Approximate values from a learned model for known or invented materials (not calculations).

With ML-RPBE, we obtain for the (010) surface plane of In2CaGeN4 (space group Pna21) a ΔE_H (RPBE) of -0.81 eV.
Calculations on the AlSb/In0.375Al0.625As0.5Sb0.5 heterojunction on a (001) GaSb substrate with ML-HSE06 + SOC (remark: this method failed a lab check) yield a ΔE_v (AlSb relative to In0.375Al0.625As0.5Sb0.5) of 0.11 eV.